ML-HSE06 with spin–orbit coupling gives the Ga₀.₈₇₅In₀.₁₂₅Sb/In₀.₇₅Al₀.₂₅As₀.₇₅Sb₀.₂₅ interface grown on InAs₀.₅₆₂₅P₀.₄₃₇₅(110) (remark: this method failed a lab check) a valence band lineup (In₀.₁₂₅Ga₀.₈₇₅Sb measured from In₀.₇₅Al₀.₂₅As₀.₇₅Sb₀.₂₅) of 0.60 eV.
ML-HSE06 with spin–orbit coupling predicts that Si0.15625Ge0.84375/Si0.0625Ge0.90625Sn0.03125 on In0.5625Al0.4375P(001) (remark: this method failed a lab check) has a valence band lineup (Si₀.₁₅₆₂₅Ge₀.₈₄₃₇₅ measured from Si₀.₀₆₂₅Ge₀.₉₀₆₂₅Sn₀.₀₃₁₂₅) of -0.10 eV.
ML-HSE06 with spin–orbit coupling predicts that the Ga₀.₈₁₂₅In₀.₁₈₇₅Sb/Ga₀.₉₃₇₅Al₀.₀₆₂₅Sb interface grown on GaSb(001) (remark: this method failed a lab check) has a valence band lineup (In₀.₁₈₇₅Ga₀.₈₁₂₅Sb measured from Al₀.₀₆₂₅Ga₀.₉₃₇₅Sb) of 0.09 eV.
ML-HSE06 with spin–orbit coupling predicts that the AlSb₀.₇₅P₀.₂₅/Cd₀.₆₈₇₅Hg₀.₃₁₂₅Se interface grown on ZnTe(001) (remark: this method failed a lab check) has a valence band lineup (AlP₀.₂₅Sb₀.₇₅ measured from Hg₀.₃₁₂₅Cd₀.₆₈₇₅Se) of 0.73 eV.
ML-HSE06 with spin–orbit coupling predicts that the ZnTe₀.₃₇₅S₀.₆₂₅/InP interface grown on In₀.₁₂₅Ga₀.₈₇₅As(001) (remark: this method failed a lab check) has a valence band lineup (ZnS₀.₆₂₅Te₀.₃₇₅ measured from InP) of -0.08 eV.
ML-HSE06 with spin–orbit coupling predicts that the CdTe₀.₆₂₅S₀.₃₇₅/In₀.₄₃₇₅Al₀.₅₆₂₅P₀.₄₃₇₅Sb₀.₅₆₂₅ interface grown on CdTe(001) (remark: this method failed a lab check) has a valence band lineup (CdS₀.₃₇₅Te₀.₆₂₅ measured from In₀.₄₃₇₅Al₀.₅₆₂₅P₀.₄₃₇₅Sb₀.₅₆₂₅) of -0.55 eV.
ML-HSE06 with spin–orbit coupling predicts that the CdSe₀.₄₃₇₅S₀.₅₆₂₅/In₀.₅Al₀.₅As₀.₈₇₅Sb₀.₁₂₅ interface grown on InAs₀.₉₃₇₅Sb₀.₀₆₂₅(001) (remark: this method failed a lab check) has a valence band lineup (CdS₀.₅₆₂₅Se₀.₄₃₇₅ measured from In₀.₅Al₀.₅As₀.₈₇₅Sb₀.₁₂₅) of -1.00 eV.
ML-HSE06 with spin–orbit coupling gives the Ga₀.₅In₀.₅As/Hg₀.₁₈₇₅Zn₀.₈₁₂₅S₀.₀₆₂₅Te₀.₉₃₇₅ interface grown on InAs(110) (remark: this method failed a lab check) a valence band lineup (In₀.₅Ga₀.₅As measured from Hg₀.₁₈₇₅Zn₀.₈₁₂₅S₀.₀₆₂₅Te₀.₉₃₇₅) of 0.11 eV.
ML-HSE06 with spin–orbit coupling predicts that the Al₀.₂₅In₀.₇₅As/GaP₀.₁₂₅As₀.₈₇₅ interface grown on In₀.₇₅Al₀.₂₅As(001) (remark: this method failed a lab check) has a valence band lineup (In₀.₇₅Al₀.₂₅As measured from GaAs₀.₈₇₅P₀.₁₂₅) of -0.35 eV.
ML-HSE06 with spin–orbit coupling gives the CdTe₀.₁₈₇₅Se₀.₈₁₂₅/Ge interface grown on GaAs(001) (remark: this method failed a lab check) a valence band lineup (CdSe₀.₈₁₂₅Te₀.₁₈₇₅ measured from Ge) of -0.81 eV.
ML-HSE06 with spin–orbit coupling gives In0.625Al0.0625Ga0.3125As/ZnS0.8125Te0.1875 on InP(001) (remark: this method failed a lab check) a valence band lineup (In₀.₆₂₅Al₀.₀₆₂₅Ga₀.₃₁₂₅As measured from ZnS₀.₈₁₂₅Te₀.₁₈₇₅) of 0.53 eV.
ML-HSE06 with spin–orbit coupling predicts that the Mg₀.₅Hg₀.₅S/AlSb₀.₀₆₂₅As₀.₉₃₇₅ interface grown on AlAs(001) (remark: this method failed a lab check) has a valence band lineup (Hg₀.₅Mg₀.₅S measured from AlAs₀.₉₃₇₅Sb₀.₀₆₂₅) of -1.06 eV.
ML-HSE06 with spin–orbit coupling gives the Ga₀.₆₈₇₅In₀.₃₁₂₅As/In₀.₂₅Ga₀.₇₅As₀.₆₈₇₅P₀.₃₁₂₅ interface grown on GaAs(001) (remark: this method failed a lab check) a valence band lineup (In₀.₃₁₂₅Ga₀.₆₈₇₅As measured from In₀.₂₅Ga₀.₇₅As₀.₆₈₇₅P₀.₃₁₂₅) of 0.21 eV.
ML-HSE06 with spin–orbit coupling predicts that the Ge₀.₃₇₅Si₀.₆₂₅/GaP₀.₃₇₅As₀.₆₂₅ interface grown on Si₀.₅Ge₀.₅(001) (remark: this method failed a lab check) has a valence band lineup (Si₀.₆₂₅Ge₀.₃₇₅ measured from GaAs₀.₆₂₅P₀.₃₇₅) of 0.15 eV.
ML-HSE06 with spin–orbit coupling predicts that the AlAs₀.₁₈₇₅P₀.₅Sb₀.₃₁₂₅/ZnSe interface grown on GaAs(001) (remark: this method failed a lab check) has a valence band lineup (AlAs₀.₁₈₇₅P₀.₅Sb₀.₃₁₂₅ measured from ZnSe) of 0.91 eV.
ML-HSE06 with spin–orbit coupling predicts that the In₀.₅₆₂₅Ga₀.₄₃₇₅As₀.₃₁₂₅P₀.₆₈₇₅/Al₀.₄₃₇₅In₀.₅₆₂₅As interface grown on In₀.₈₇₅Al₀.₁₂₅As(001) (remark: this method failed a lab check) has a valence band lineup (In₀.₅₆₂₅Ga₀.₄₃₇₅As₀.₃₁₂₅P₀.₆₈₇₅ measured from In₀.₅₆₂₅Al₀.₄₃₇₅As) of 0.12 eV.
ML-HSE06 with spin–orbit coupling predicts that the In₀.₁₂₅Al₀.₁₂₅Ga₀.₇₅As₀.₃₇₅P₀.₆₂₅/Ge₀.₇₈₁₂₅Si₀.₂₁₈₇₅ interface grown on Si(001) (remark: this method failed a lab check) has a valence band lineup (In₀.₁₂₅Al₀.₁₂₅Ga₀.₇₅As₀.₃₇₅P₀.₆₂₅ measured from Si₀.₂₁₈₇₅Ge₀.₇₈₁₂₅) of -0.71 eV.
ML-HSE06 with spin–orbit coupling gives the Cd₀.₇₅Zn₀.₂₅Te/ZnTe interface grown on CdTe(001) (remark: this method failed a lab check) a valence band lineup (Zn₀.₂₅Cd₀.₇₅Te measured from ZnTe) of -0.17 eV.
ML-HSE06 with spin–orbit coupling predicts that the Al₀.₃₁₂₅Ga₀.₆₈₇₅As₀.₆₂₅P₀.₃₇₅/GaP interface grown on Ge(110) (remark: this method failed a lab check) has a valence band lineup (Al₀.₃₁₂₅Ga₀.₆₈₇₅As₀.₆₂₅P₀.₃₇₅ measured from GaP) of 0.03 eV.
ML-HSE06 with spin–orbit coupling predicts that the Cd₀.₈₁₂₅Zn₀.₁₈₇₅Se/In₀.₆₂₅Al₀.₁₂₅Ga₀.₂₅As interface grown on GaSb(001) (remark: this method failed a lab check) has a valence band lineup (Zn₀.₁₈₇₅Cd₀.₈₁₂₅Se measured from In₀.₆₂₅Al₀.₁₂₅Ga₀.₂₅As) of -0.81 eV.
ML-HSE06 with spin–orbit coupling predicts that Al0.125Ga0.875P/In0.1875Ga0.8125P on GaP(001) (remark: this method failed a lab check) has a valence band lineup (Al₀.₁₂₅Ga₀.₈₇₅P measured from In₀.₁₈₇₅Ga₀.₈₁₂₅P) of -0.18 eV.
ML-HSE06 with spin–orbit coupling gives the In₀.₈₇₅Al₀.₁₂₅As₀.₈₇₅P₀.₁₂₅/Ga₀.₈₇₅In₀.₁₂₅As interface grown on InP(110) (remark: this method failed a lab check) a valence band lineup (In₀.₈₇₅Al₀.₁₂₅As₀.₈₇₅P₀.₁₂₅ measured from In₀.₁₂₅Ga₀.₈₇₅As) of -0.09 eV.
ML-HSE06 with spin–orbit coupling gives the ZnTe/CdTe₀.₀₆₂₅S₀.₉₃₇₅ interface grown on GaSb(110) (remark: this method failed a lab check) a valence band lineup (ZnTe measured from CdS₀.₉₃₇₅Te₀.₀₆₂₅) of 0.93 eV.
ML-HSE06 with spin–orbit coupling gives the AlAs/Ge₀.₂₁₈₇₅Si₀.₇₈₁₂₅ interface grown on GaAs(001) (remark: this method failed a lab check) a valence band lineup (AlAs measured from Si₀.₇₈₁₂₅Ge₀.₂₁₈₇₅) of -0.62 eV.